# Learned estimates of DFT results for known or invented materials

Task: estimate the ML-r²SCAN+rVV10 result for amorphous Zn57Ga23W20 oxide (remark: a learned potential made the glass).
Answer: formation energy -1.87 eV per atom

Q: What does ML-r²SCAN+rVV10 give for amorphous (BaO)<sub>0.87</sub>(HfO<sub>2</sub>)<sub>0.13</sub> (remark: a learned potential made the glass)?
A: The formation energy is -3.01 eV per atom.

Task: estimate the ML-r²SCAN+rVV10 result for amorphous C<sub>39</sub>Si<sub>35</sub>H<sub>26</sub> (density 2.550 g/cm³) (remark: a learned potential made the glass).
Answer: formation energy 0.05 eV per atom

Q: What does ML-r²SCAN+rVV10 give for amorphous H<sub>59</sub>C<sub>22</sub>Si<sub>11</sub>N<sub>8</sub> (density 2.310 g/cm³) (remark: a learned potential made the glass)?
A: The formation energy is -0.14 eV per atom.

Q: What does ML-r²SCAN+rVV10 give for amorphous Sn56Zn42In2 oxide (remark: a learned potential made the glass)?
A: The formation energy is -1.69 eV per atom.

Task: estimate the ML-r²SCAN+rVV10 result for amorphous Sb<sub>29</sub>Te<sub>50</sub>Se<sub>21</sub> (at.%) (remark: a learned potential made the glass).
Answer: formation energy -0.03 eV per atom

Task: estimate the ML-r²SCAN+rVV10 result for amorphous (HfO<sub>2</sub>)<sub>0.486</sub>(TiO<sub>2</sub>)<sub>0.384</sub>(La<sub>2</sub>O<sub>3</sub>)<sub>0.13</sub> (remark: a learned potential made the glass).
Answer: formation energy -3.63 eV per atom

Q: What does ML-r²SCAN+rVV10 give for amorphous Ti45Ca30B25 oxide (remark: a learned potential made the glass)?
A: The formation energy is -3.18 eV per atom.

Task: estimate the ML-r²SCAN+rVV10 result for amorphous Al58Zr35Pt7 oxynitride with 41% N (remark: a learned potential made the glass).
Answer: formation energy -2.49 eV per atom

Task: estimate the ML-r²SCAN+rVV10 result for amorphous (Bi<sub>2</sub>O<sub>3</sub>)<sub>0.361</sub>(GeO<sub>2</sub>)<sub>0.639</sub> (remark: a learned potential made the glass).
Answer: formation energy -1.53 eV per atom

Task: estimate the ML-r²SCAN+rVV10 result for amorphous HfO<sub>2</sub>–TiO<sub>2</sub>–ZrO<sub>2</sub> (54 mol% HfO<sub>2</sub>, 29 mol% TiO<sub>2</sub>, 17 mol% ZrO<sub>2</sub>) (remark: a learned potential made the glass).
Answer: formation energy -3.60 eV per atom

Q: What does ML-r²SCAN+rVV10 give for amorphous Ga<sub>0.89</sub>Ba<sub>0.05</sub>Zr<sub>0.03</sub>B<sub>0.03</sub>O<sub>1.05</sub>N<sub>0.3</sub> (remark: a learned potential made the glass)?
A: The formation energy is -1.79 eV per atom.

Task: estimate the ML-r²SCAN+rVV10 result for amorphous Ga<sub>4</sub>As<sub>24</sub>Te<sub>42</sub>S<sub>30</sub> (at.%) (remark: a learned potential made the glass).
Answer: formation energy -0.02 eV per atom

Task: estimate the ML-r²SCAN+rVV10 result for amorphous (Al<sub>2</sub>O<sub>3</sub>)<sub>0.418</sub>(SiO<sub>2</sub>)<sub>0.34</sub>(SrO)<sub>0.241</sub> (remark: a learned potential made the glass).
Answer: formation energy -3.20 eV per atom

Task: estimate the ML-r²SCAN+rVV10 result for amorphous Ge<sub>37</sub>As<sub>9</sub>Te<sub>54</sub> (at.%) (remark: a learned potential made the glass).
Answer: formation energy 0.07 eV per atom

Q: What does ML-r²SCAN+rVV10 give for amorphous (Al<sub>2</sub>O<sub>3</sub>)<sub>0.433</sub>(B<sub>2</sub>O<sub>3</sub>)<sub>0.233</sub>(WO<sub>3</sub>)<sub>0.333</sub> (remark: a learned potential made the glass)?
A: The formation energy is -2.73 eV per atom.

Task: estimate the ML-r²SCAN+rVV10 result for amorphous Ge<sub>24</sub>As<sub>18</sub>Sb<sub>30</sub>Te<sub>28</sub> (at.%) (remark: a learned potential made the glass).
Answer: formation energy 0.09 eV per atom

Q: What does ML-r²SCAN+rVV10 give for amorphous In97Si3 oxide (remark: a learned potential made the glass)?
A: The formation energy is -1.82 eV per atom.

Task: estimate the ML-r²SCAN+rVV10 result for amorphous (Al<sub>2</sub>O<sub>3</sub>)<sub>0.481</sub>(TiO<sub>2</sub>)<sub>0.237</sub>(ZrO<sub>2</sub>)<sub>0.178</sub>(MgO)<sub>0.104</sub> (remark: a learned potential made the glass).
Answer: formation energy -3.29 eV per atom

Q: What does ML-r²SCAN+rVV10 give for amorphous Ta65H35 at 2.072 g/cm³ (remark: a learned potential made the glass)?
A: The formation energy is 0.01 eV per atom.

Q: What does ML-r²SCAN+rVV10 give for amorphous Ag<sub>21</sub>As<sub>7</sub>Te<sub>32</sub>S<sub>40</sub> (at.%) (remark: a learned potential made the glass)?
A: The formation energy is 0.04 eV per atom.

Q: What does ML-r²SCAN+rVV10 give for amorphous (In<sub>2</sub>O<sub>3</sub>)<sub>0.46</sub>(SiO<sub>2</sub>)<sub>0.387</sub>(Ga<sub>2</sub>O<sub>3</sub>)<sub>0.153</sub> (remark: a learned potential made the glass)?
A: The formation energy is -2.13 eV per atom.

Q: What does ML-DFT-r2SCAN give for amorphous Ta<sub>46</sub>Ti<sub>31</sub>Ni<sub>23</sub> (at.%) (remark: a learned potential made the glass)?
A: The formation energy is -0.01 eV per atom.

Task: estimate the ML-DFT-r2SCAN result for amorphous Fe<sub>38</sub>Zr<sub>31</sub>Co<sub>14</sub>P<sub>17</sub> (at.%) (remark: a learned potential made the glass).
Answer: formation energy -0.37 eV per atom

Task: estimate the ML-r²SCAN+rVV10 result for amorphous (ZnO)<sub>0.477</sub>(Al<sub>2</sub>O<sub>3</sub>)<sub>0.166</sub>(Ga<sub>2</sub>O<sub>3</sub>)<sub>0.159</sub>(SnO<sub>2</sub>)<sub>0.199</sub> (remark: a learned potential made the glass).
Answer: formation energy -2.13 eV per atom

Task: estimate the ML-r²SCAN+rVV10 result for amorphous Pb<sub>16</sub>Ta<sub>6</sub>As<sub>38</sub>Se<sub>40</sub> (at.%) (remark: a learned potential made the glass).
Answer: formation energy -0.21 eV per atom

Task: estimate the ML-r²SCAN+rVV10 result for amorphous Nb<sub>16</sub>Si<sub>21</sub>As<sub>63</sub> (at.%) (remark: a learned potential made the glass).
Answer: formation energy -0.13 eV per atom

Q: What does ML-r²SCAN+rVV10 give for amorphous C30Ba34H30N6 at 2.501 g/cm³ (remark: a learned potential made the glass)?
A: The formation energy is -0.48 eV per atom.

Task: estimate the ML-r²SCAN+rVV10 result for amorphous Si<sub>58</sub>C<sub>19</sub>O<sub>7</sub>H<sub>16</sub> (at.%, density 2.380 g/cm³) (remark: a learned potential made the glass).
Answer: formation energy -0.13 eV per atom

Task: estimate the ML-r²SCAN+rVV10 result for amorphous Ge52Al48 oxide (remark: a learned potential made the glass).
Answer: formation energy -2.36 eV per atom

Q: What does ML-r²SCAN+rVV10 give for amorphous As51Si24Al14Sn11 oxide (remark: a learned potential made the glass)?
A: The formation energy is -2.12 eV per atom.

Q: What does ML-r²SCAN+rVV10 give for amorphous Sb29Mg26Bi26Pb19 oxide (remark: a learned potential made the glass)?
A: The formation energy is -1.74 eV per atom.